Rough figures, taken from calculations and perturbed at random

- β-gallium oxide, defect pair of substitutional N on the O site and substitutional Mg on the Ga site: approximate DFT-HSE06 (remark: Mg_Ga–N_O(+1) is lower with its parts further apart; Mg_Ga–N_O(+1) has rearranged away from the named sites; the host may rearrange around Mg_Ga–N_O(+1)) donor level (0/+) above Ev 1.97 eV
- B1 magnesium oxide, defect pair of substitutional Al on the Mg site and substitutional Al on the Mg site: approximate DFT-HSE06 association energy for neutral defects (energy cost of separating the pair) -0.4 eV
- θ-alumina [C2/m], defect pair of an Al monovacancy and substitutional Mg on the Al site: approximate DFT-HSE06 (remark: Mg_Al–v_Al(-3) may not be converged; Mg_Al–v_Al(-4) may not be converged; Mg_Al–v_Al can rearrange into a lower defect) transition level (4-/3-) below Ec 3.33 eV
- zinc-blende ZnTe, Zn-vacancy-assisted migration of Zn-site Ga, singly negative: approximate DFT-r2SCAN migration barrier in all three dimensions 2.06 eV
- 2H-tungsten diselenide, defect pair of a W monovacancy and substitutional Cl on the Se site: approximate DFT-HSE06 association energy for Cl_Se^{•} + V_W′ -> (Cl_Se–V_W)^{×} (energy cost of separating the pair) 1.8 eV
- baddeleyite (zirconia), defect pair of interstitial H and a Zr monovacancy: approximate DFT-HSE06 (remark: the host may rearrange around v_Zr–H_i(-5); v_Zr–H_i(-5) may not be converged; at or just beyond a band edge in HSE06) transition level (5-/3-) above Ev 5.34 eV
- zinc-blende gallium phosphide [F-43m], defect pair of a Ga monovacancy and substitutional N on the P site: approximate DFT-HSE06 (remark: N_P–v_Ga can rearrange into a lower defect) triple acceptor level (3-/2-) above Ev 1.41 eV
- diamond-cubic germanium [Fd-3m], defect pair of a S substitutional and a N substitutional: approximate DFT-HSE06 association energy for neutral defects (energy cost of separating the pair) 2.27 eV
- cubic yttrium oxide [Ia-3], defect pair of substitutional Si on the Y site and substitutional N on the O site: approximate DFT-HSE06 association energy for N_O^{••} + Si_Y^{•} -> (N_O–Si_Y)^{•••} (energy cost of separating the pair) 0.68 eV
- zinc-blende gallium arsenide, Al hopping between interstitial positions, triply positive: approximate DFT-r2SCAN migration barrier in all three dimensions 1.14 eV
- 4H-silicon carbide, defect pair of substitutional Cl on the C site and substitutional B on the C site: approximate DFT-HSE06 association energy for B_C′ + Cl_C^{•} -> (B_C–Cl_C)^{×} (energy cost of separating the pair) 0.49 eV
- hafnium oxide [Pca2_1], defect pair of substitutional Mg on the Hf site and substitutional F on the O site: approximate DFT-HSE06 (remark: the host may rearrange around F_O–Mg_Hf(+1); the host may rearrange around Mg_Hf(0)) association energy for F_O^{•} + Mg_Hf^{×} -> (F_O–Mg_Hf)^{•} (energy cost of separating the pair) 0.31 eV
- wurtzite aluminum nitride [P6_3mc], defect pair of substitutional Zr on the Al site and substitutional O on the N site: approximate DFT-HSE06 association energy for O_N^{•} + Zr_Al′ -> (O_N–Zr_Al)^{×} (energy cost of separating the pair) 1.31 eV
- ordered Hf0.5Zr0.5O2 [Pc], defect pair of the O self-interstitial and interstitial H, ordered alloy: approximate DFT-HSE06 association energy for neutral defects (energy cost of separating the pair) 2.67 eV
- wurtzite zinc oxide, defect pair of an O monovacancy and substitutional Si on the Zn site: approximate DFT-HSE06 association energy for Si_Zn^{••} + V_O^{×} -> (Si_Zn–V_O)^{••} (energy cost of separating the pair) -0.96 eV
- β-silicon nitride, defect pair of substitutional P on the Si site and substitutional Mg on the Si site: approximate DFT-HSE06 association energy for Mg_Si′ + P_Si^{•} -> (Mg_Si–P_Si)^{×} (energy cost of separating the pair) 1.09 eV
- α-gallium nitride, defect pair of substitutional Li on the Ga site and substitutional Ge on the Ga site: approximate DFT-HSE06 association energy for Fermi level at the conduction band minimum (energy cost of separating the pair) 1.23 eV
- zirconium silicate [I4_1/amd], substitutional N on the O site: approximate DFT-HSE06 double donor level (+/2+) above Ev 1.26 eV
- diamond cubic silicon, defect pair of interstitial O and a Sn substitutional: approximate DFT-HSE06 association energy for Fermi level at the conduction band minimum (energy cost of separating the pair) 0.07 eV
- hafnium silicate [I4_1/amd], defect pair of substitutional Ti on the Hf site and substitutional Al on the Si site: approximate DFT-HSE06 double donor level (+/2+) above Ev 0.16 eV
- IGZO [P2/m], defect pair of interstitial H and a Zn-on-Ga antisite defect, ordered alloy: approximate DFT-HSE06 association energy for neutral defects (energy cost of separating the pair) 3.4 eV
- orthorhombic yttrium fluoride, Mo hopping between interstitial positions, doubly positive, unpaired electrons: 2: approximate DFT-r2SCAN migration barrier along [0 1 0] 1.37 eV
- zinc-blende ZnS [F-43m], Ag on Zn's site next to Al on Zn's site: approximate DFT-HSE06 association energy for Ag_Zn′ + Al_Zn^{•} -> (Ag_Zn–Al_Zn)^{×} (energy cost of separating the pair) 0.7 eV
- ZB indium phosphide, defect pair of substitutional Sn on the In site and substitutional O on the P site: approximate DFT-HSE06 association energy for neutral defects (energy cost of separating the pair) 1.03 eV